BaNb₂O₆ (C2/m), (001) surface, from the bulk band edges / ML-HSE06 hybrid DFT / ionization energy 5.59 eV
Mg₅Nb₄O₁₅ (P2₁/c) / ML-r2SCAN meta-GGA / hole mass 6.0 m_e
CoNi₂Zn₂ (R3m) / ML-r2SCAN meta-GGA / energy of formation -0.08 eV/atom
bilayer CdTeSe3 / ML-r2SCAN+rVV10 (remark: this method failed a lab check) / work of separation 0.341 J/m²